Machine-learning estimates for materials that may not exist

We ran ML-r2SCAN+rVV10 on amorphous Hf52Al39Ti9 oxide (remark: a learned potential made the glass) and found that its elastic modulus (E) is 151 GPa.
When Sn-In-Hf-Al-O glass (cation ratio Sn:In:Hf:Al = 70:12:11:7) is calculated with ML-r2SCAN+rVV10 (remark: a learned potential made the glass), the elastic modulus (E) is 132 GPa.
When amorphous Hf50Al38Sc7Y5 oxynitride with 81% N is calculated with ML-r2SCAN+rVV10 (remark: a learned potential made the glass), the elastic modulus (E) is 172 GPa.
When amorphous Fe64Co20B9Ta7 is calculated with ML-r²SCAN (remark: a learned potential made the glass; the modulus is about 15% above a fully relaxed glass's), the elastic modulus (E) is 159 GPa.